Approximate values from a learned model for known or invented materials.

Compound; Theory; Remark; Electron barrier [eV]
L12 NbIr3(111)/MoSi2-type OsAl2(001) contact; ML-r2SCAN+rVV10 with HSE06 band edges; this method failed a lab check; 0.59
hexagonal SrAg5(10-10)/monoclinic SrNb2O6(101) contact; ML-r2SCAN+rVV10 with HSE06 band edges; this method failed a lab check; 0.15
Fm-3m Pd(100) on P-3m1 Nd2O3(0001); ML-r2SCAN+rVV10 with HSE06 band edges; "this method failed a lab check; 4f levels left out"; 2.79
tetragonal FePt(001)/tetragonal SrCu2O2(100) contact; ML-r2SCAN+rVV10 with HSE06 band edges; this method failed a lab check; 1.33
Fm-3m HfC(100) on F-43m AlP(110); ML-r2SCAN+rVV10 with HSE06 band edges; this method failed a lab check; 0.76
L12 NbIr3(110)/monoclinic Lu2WO6(001) contact; ML-r2SCAN+rVV10 with HSE06 band edges; this method failed a lab check; 1.11
hexagonal NiSb(10-11)/trigonal SnS2(0001) contact; ML-r2SCAN+rVV10 with HSE06 band edges; this method failed a lab check; 0.45
orthorhombic Pd3Te2(110)/hexagonal BaAgP(0001) contact; ML-r2SCAN+rVV10 with HSE06 band edges; this method failed a lab check; 0.90
fluorite-type PtIn2(110)/monoclinic Al2Ge2O7(11-1) contact; ML-r2SCAN+rVV10 with HSE06 band edges; this method failed a lab check; 1.41
hexagonal BaAg5(10-10)/rhombohedral SrCN2(01-12) contact; ML-r2SCAN+rVV10 with HSE06 band edges; this method failed a lab check; 1.85
WC-type ZrTe(11-20)/cubic CuI(110) contact; ML-r2SCAN+rVV10 with HSE06 band edges; this method failed a lab check; 1.33
orthorhombic HfSi(110)/orthorhombic Sr2Ge(001) contact; ML-r2SCAN+rVV10 with HSE06 band edges; this method failed a lab check; 0.48
monoclinic Pd7Se2(001)/orthorhombic BaSi2O5(100) contact; ML-r2SCAN+rVV10 with HSE06 band edges; this method failed a lab check; 3.33
β′-NbRu(101)/monoclinic BaTi2O5(10-1) contact, lattice match 2; ML-r2SCAN+rVV10 with HSE06 band edges; this method failed a lab check; 0.27
hexagonal Co(0001)/hexagonal perovskite Ba5Ta4O15(0001) contact; ML-r2SCAN+rVV10 with HSE06 band edges; this method failed a lab check; 0.72
cubic Ir(111)/hexagonal BN(0001) contact; ML-r2SCAN+rVV10 with HSE06 band edges; this method failed a lab check; 3.63
orthorhombic ZrSi(010)/chalcopyrite MgGeP2(110) contact; ML-r2SCAN+rVV10 with HSE06 band edges; this method failed a lab check; 0.91
trigonal PtSe2(0001)/hexagonal CdSe(10-10) contact; ML-r2SCAN+rVV10 with HSE06 band edges; this method failed a lab check; 0.48
bcc Ta(110)/rhombohedral RbTmO2(10-14) contact, lattice match 3; ML-r2SCAN+rVV10 with HSE06 band edges; "this method failed a lab check; 4f levels left out"; 0.88
α-Ga(001)/perovskite CaSnO3(010) contact, lattice match 3; ML-r2SCAN+rVV10 with HSE06 band edges; this method failed a lab check; 0.85
rock-salt HoAs(100)/LaAgOSe(102) (P4/nmm) contact; ML-r2SCAN+rVV10 with HSE06 band edges; "this method failed a lab check; 4f levels left out"; 0.89
cubic Co2MnSi(110)/orthorhombic Ag2BaSnS4(001) contact; ML-r2SCAN+rVV10 with HSE06 band edges; this method failed a lab check; 0.92
C15 LuIr2(110)/rhombohedral CuInO2(01-12) contact; ML-r2SCAN+rVV10 with HSE06 band edges; this method failed a lab check; 0.27
B2 ErMg(110)/cubic HfO2(110) contact; ML-r2SCAN+rVV10 with HSE06 band edges; "this method failed a lab check; 4f levels left out"; 0.77
Pm-3m TbHg(100) on P21/c Ba3P14(011); ML-r2SCAN+rVV10 with HSE06 band edges; "this method failed a lab check; 4f levels left out"; 0.85
Pm-3n Nb3Te(110) on P21/m Bi2In4S9(001); ML-r2SCAN+rVV10 with HSE06 band edges; this method failed a lab check; 0.45
fcc Al(100)/tetragonal ZnSiAs2(110) contact; ML-r2SCAN+rVV10 with HSE06 band edges; this method failed a lab check; 0.92
Pnma TiB(001) on P63/mmc WS2(0001); ML-r2SCAN+rVV10 with HSE06 band edges; this method failed a lab check; 0.53
fcc Cu(111)/rhombohedral Ca2PI(0001) contact; ML-r2SCAN+rVV10 with HSE06 band edges; this method failed a lab check; 1.01
cubic LaCd(110)/MgSe(110) (F-43m) contact; ML-r2SCAN+rVV10 with HSE06 band edges; this method failed a lab check; 0.63
hexagonal Ti5Si3(10-10)/cubic SrS(100) contact; ML-r2SCAN+rVV10 with HSE06 band edges; this method failed a lab check; 0.15
cubic Nb3Sn(110)/orthorhombic SrZrO3(010) contact; ML-r2SCAN+rVV10 with HSE06 band edges; this method failed a lab check; 1.26